In Pt0.8Rh0.2, ML-estimated elastic modulus is 270 GPa.
The ML-estimated polycrystalline Young's modulus characteristic of HfV2S7 (space group Pa-3) is 29 GPa.